crystal, symmetry, theory, B [GPa]
VNRhPt, I-4m2, ML-r²SCAN, 273